In place of calculations or measurements, all entries below give a machine-learned model's estimate of what the named method would yield. Some random noise has been added.

When germanium containing Fe at an interstitial site attached to a complex of one vacancy and three S on adjoining lattice sites is treated with ML-estimated HSE06, the interstitial trapping energy (energy before capture minus energy after, neutral charge states throughout) is about 2.1 eV.
Result for the complex formed when an extra W atom between lattice sites joins a dopant-vacancy complex of composition B3V in silicon, ML-estimated HSE06 level, trap binding energy (last interstitial only, all species neutral, positive if trapped): 4.3 eV.
For Si (Fd-3m) with Ge on the Si sublattice sitting right next to Te on a host lattice site (remark: all defects neutral), ML-estimated HSE06 gives the pairwise binding energy as 0.8 eV.
ML-estimated HSE06 | a defect pair in germanium with one Cd atom in place of a host Ge atom next to an extra Co atom between lattice sites | neutral complex binding energy | 1.0 eV
ML-estimated HSE06 predicts the neutral-pair binding energy (positive when the pair is more stable than its separate neutral parts) for the Zn-on-Si substitution directly beside an extra Cr atom between lattice sites in silicon to be 2.08 eV.
Q: What is the ML-estimated HSE06 binding energy (drop in energy from two distant neutral defects to one neutral pair) for substitutional C on the Ge site in the first coordination shell of substitutional Si on the Ge site in germanium? A: about 0.5 eV.
Applied to substitutional Ru on the Si site adjacent to Zr occupying one Ge site in SiGe, ordered as zinc blende (the real alloy is random), ML-estimated HSE06 gives the pair dissociation energy (energy needed to split the neutral pair into isolated neutral defects) as about 1.7 eV.
For an interstitial Zr atom held at the Sb2V complex in Ge (Fd-3m), the ML-estimated HSE06 attachment energy (one extra neutral interstitial joining a neutral cluster, positive if bound) is about 2.4 eV.
In the case of SiGe containing a vacancy on the Si sublattice and Na on the Si sublattice as nearest neighbours, the binding energy (cost of moving the two defects far apart, all species neutral) from ML-estimated HSE06 is about 2.5 eV.
System: SiGe (F-43m) with F at a site normally held by Ge sitting right next to a single Co interstitial; functional: ML-estimated HSE06; binding energy (energy released when two neutral defects form a neutral pair): 2.3 eV.
For substitutional Au on the Ge site and substitutional Y on the Ge site on neighbouring sites in SiGe (F-43m) (remark: all defects neutral), the binding energy expected from ML-estimated HSE06 is 1.18 eV.
The ML-estimated HSE06 functional places the neutral binding energy (referenced to the two isolated neutral defects, positive if pairing is favoured) for the nearest-neighbour configuration of Cd substituting for Si and the Fe_Si substitutional defect in Si (Fd-3m) at about 0.1 eV.
For the pairing energy (isolated neutral defects minus neutral pair, positive if bound) for the O-on-Si substitution with substitutional Cu as its nearest neighbour in Si (Fd-3m), the ML-estimated HSE06 value is 1.8 eV.
Modelling the Co_i defect bound to a cluster of two Sn substituted next to a vacancy in silicon with ML-estimated HSE06, one finds that the incremental binding energy (separate cluster and interstitial minus the combined complex, all neutral) is about 2.72 eV.
